Li₂Sn₂Te₃ (R3̄m) by ML-HSE06+D3 (remark: without LO-TO splitting) => highest optical phonon frequency at Γ 321 cm-1
ScNi2Sn (Fm-3m) by ML-DFT-r2SCAN (remark: without LO-TO splitting) => highest optical phonon frequency at Γ 239 cm-1
Be₅Al₆O₁₄ (P1) by ML-DFT-r2SCAN (remark: without LO-TO splitting) => highest optical phonon frequency at Γ 963 cm-1
ZnW2O6 (Cc) by ML-r²SCAN+U (remark: without LO-TO splitting) => highest optical phonon frequency at Γ 894 cm-1
Li₃CoH₆ (R3̄) by ML-DFT-r2SCAN (remark: without LO-TO splitting) => highest optical phonon frequency at Γ 1905 cm-1
Sr₂BiSc₃O₈ (R3m) by ML-DFT-r2SCAN (remark: without LO-TO splitting) => highest optical phonon frequency at Γ 645 cm-1
CaLa2SnO6 (R3) by ML-DFT-r2SCAN (remark: without LO-TO splitting) => highest optical phonon frequency at Γ 621 cm-1
MnPtSnS₆ (P4₂nm) by ML-r²SCAN+U (remark: without LO-TO splitting) => highest optical phonon frequency at Γ 381 cm-1
Sr2InF7 (P21/c) by ML-DFT-r2SCAN (remark: without LO-TO splitting) => highest optical phonon frequency at Γ 475 cm-1
Ta2Ge3 (I4/mmm) by ML-DFT-r2SCAN (remark: without LO-TO splitting) => highest optical phonon frequency at Γ 240 cm-1
Sc2Hf2O7 (Fd-3m) by ML-DFT-r2SCAN (remark: without LO-TO splitting) => highest optical phonon frequency at Γ 794 cm-1
ZnSnF₄ (P1̄) by ML-r²SCAN+rVV10 (remark: without LO-TO splitting) => highest optical phonon frequency at Γ 485 cm-1
PbCr (Cmcm) by ML-DFT-r2SCAN (remark: without LO-TO splitting) => highest optical phonon frequency at Γ 211 cm-1
CaLa₃Hf₃O₉F₅ (P1̄) by ML-PBEsol+U (remark: without LO-TO splitting) => highest optical phonon frequency at Γ 719 cm-1
CaGd₂V₄O₁₀ (Pnma) by ML-DFT-PBEsol (remark: without LO-TO splitting) => highest optical phonon frequency at Γ 708 cm-1
ZnH₂Se₂O₈ (P2₁/c) by ML-DFT-r2SCAN (remark: without LO-TO splitting) => highest optical phonon frequency at Γ 3271 cm-1
La₂NdHf₃NO₂ (I4mm) by ML-DFT-r2SCAN (remark: without LO-TO splitting) => highest optical phonon frequency at Γ 487 cm-1
Sr2SnO3Cl2 (I4/m) by ML-DFT-r2SCAN (remark: without LO-TO splitting) => highest optical phonon frequency at Γ 699 cm-1
Li(NAt₃)I (Cmc2₁) by ML-r²SCAN+rVV10 (remark: without LO-TO splitting) => highest optical phonon frequency at Γ 930 cm-1
FrCa₂IO₆ (P2₁/c) by ML-DFT-r2SCAN (remark: without LO-TO splitting) => highest optical phonon frequency at Γ 732 cm-1
Bi₃TeS₂ (P3̄m1) by ML-r²SCAN+rVV10 (remark: without LO-TO splitting) => highest optical phonon frequency at Γ 234 cm-1
Ag(SbH₃)I (P2₁/m) by ML-r²SCAN+rVV10 (remark: without LO-TO splitting) => highest optical phonon frequency at Γ 2292 cm-1
Zr₂Sc₂BCN₂ (P4/mmm) by ML-DFT-r2SCAN (remark: without LO-TO splitting) => highest optical phonon frequency at Γ 730 cm-1
yttrium fluoride (P4/nmm) by ML-DFT-r2SCAN (remark: without LO-TO splitting) => highest optical phonon frequency at Γ 516 cm-1
TlAlS₂ (I4/mcm) by ML-HSE06+D3 (remark: without LO-TO splitting) => highest optical phonon frequency at Γ 498 cm-1
MgV₂Co₃Sb₃ (Imm2) by ML-DFT-r2SCAN (remark: without LO-TO splitting) => highest optical phonon frequency at Γ 322 cm-1
BeCd₃S₄ (P4̄3m) by ML-r²SCAN+rVV10 (remark: without LO-TO splitting) => highest optical phonon frequency at Γ 464 cm-1
CaCoF₄ (P4/nmm) by ML-r²SCAN+U (remark: without LO-TO splitting) => highest optical phonon frequency at Γ 485 cm-1
Sr2Si2Au2O7 (Pna21) by ML-DFT-r2SCAN (remark: without LO-TO splitting) => highest optical phonon frequency at Γ 1037 cm-1
Nb₂NiAg₈Mo₂O₁₆ (I4̄) by ML-r²SCAN+U (remark: without LO-TO splitting) => highest optical phonon frequency at Γ 866 cm-1
HoTeO₃ (Pnma) by ML-r²SCAN+U (remark: without LO-TO splitting) => highest optical phonon frequency at Γ 684 cm-1
Y₂ZrO₅ (C2/c) by ML-DFT-r2SCAN (remark: without LO-TO splitting) => highest optical phonon frequency at Γ 726 cm-1